Estimates for ideal, clean interfaces

estimated r2SCAN+rVV10 predicts that Pm-3m LiTl(110) on P213 RhSi(110) has an ideal work of separation of 1.79 J/m2.
estimated r2SCAN+rVV10 gives P4/mmm MnGa(001) on Ibam SiSe2(010) (remark: this method failed a lab check: work of separation) an ideal work of separation of 1.61 J/m2.
estimated r2SCAN+rVV10 predicts that Pm-3n V3Sn(100) on Ia-3 Pr2O3(100) (remark: this method failed a lab check: work of separation) has an ideal work of separation of 2.04 J/m2.
estimated r2SCAN+rVV10 predicts that the W(100) [Im-3m]/MnBi(10-10) [P6_3/mmc] interface has an ideal work of separation of 2.94 J/m2.
estimated r2SCAN+rVV10 gives the NbRu(110) [P4/mmm]/InGaO3(0001) [P6_3/mmc] interface (remark: this method failed a lab check: work of separation) an ideal work of separation of 2.78 J/m2.
estimated r2SCAN+rVV10 gives the NiS(11-20) [R3m]/ZrB12(110) [Fm-3m] interface an ideal work of separation of 2.34 J/m2.
estimated r2SCAN+rVV10 gives Pd(001) on top of Ti-terminated Ti2AlN(0001) (remark: this method has passed no lab check, and failed one on pairs that react) an ideal work of separation of 5.7 J/m2.
estimated r2SCAN+rVV10 predicts that the YB2(10-11) [P6/mmm]/BaBiO3(111) [C2/m] interface (remark: this method failed a lab check: work of separation) has an ideal work of separation of 3.67 J/m2.
estimated r2SCAN+rVV10 predicts that P63/mmc Os(0001) on P-6m2 WC(10-11) has an ideal work of separation of 5.12 J/m2.
estimated r2SCAN+rVV10 predicts that Fm-3m Ir(111) on P63/mmc TiSe(10-10) has an ideal work of separation of 3.11 J/m2.
estimated r2SCAN+rVV10 gives the Pt2B(0001) [P6_3/mmc]/Pd2B(101) [Pnnm] interface an ideal work of separation of 3.39 J/m2.
estimated r2SCAN+rVV10 predicts that the Mn2Au(001) [I4/mmm]/RbF(100) [Fm-3m] interface (remark: this method failed a lab check: work of separation) has an ideal work of separation of 0.44 J/m2.
estimated r2SCAN+rVV10 gives the Fe(110) [Im-3m]/KO(110) [Cmce] interface (remark: this method failed a lab check: work of separation) an ideal work of separation of 1.35 J/m2.
estimated r2SCAN+rVV10 predicts that the Pt2Ge3(100) [Pnma]/NaYS2(0001) [R-3m] interface (remark: this method failed a lab check: work of separation) has an ideal work of separation of 0.91 J/m2.
estimated r2SCAN+rVV10 gives the NbIr(100) [P4/mmm]/ZrB2(0001) [P6/mmm] interface an ideal work of separation of 6.27 J/m2.
estimated r2SCAN+rVV10 gives the TaNi3(001) [Pmmn]/GaSe(0001) [P-6m2] interface (remark: this method failed a lab check: work of separation) an ideal work of separation of 1.04 J/m2.
estimated r2SCAN+rVV10 predicts that the Rh2S3(100) [Pbcn]/LiAlSi(100) [F-43m] interface has an ideal work of separation of 2.6 J/m2.
estimated r2SCAN+rVV10 predicts that the RbCl(100) [Fm-3m]/SnO2(100) [P4_2/mnm] interface has an ideal work of separation of 0.47 J/m2.
estimated r2SCAN+rVV10 gives the NdSF(001) [P4/nmm]/BeTe(100) [F-43m] interface an ideal work of separation of 1.05 J/m2.
estimated r2SCAN+rVV10 gives P-421m BaTe3(100) on P212121 BeO2H2(011) an ideal work of separation of 0.65 J/m2.
estimated r2SCAN+rVV10 gives P63/mmc LaSeF(10-10) on R-3m NaYS2(10-14) an ideal work of separation of 0.67 J/m2.
estimated r2SCAN+rVV10 gives the Nb3Sn(100) [Pm-3n]/WSi2(110) [I4/mmm] interface an ideal work of separation of 3.64 J/m2.
estimated r2SCAN+rVV10 predicts that the Re(10-11) [P6_3/mmc]/Si(100) [Fd-3m] interface (remark: this method failed a lab check: work of separation) has an ideal work of separation of 4.36 J/m2.
estimated r2SCAN+rVV10 predicts that the LaGa2(10-11) [P6/mmm]/HfS3(001) [P2_1/m] interface (remark: this method failed a lab check: work of separation) has an ideal work of separation of 1.04 J/m2.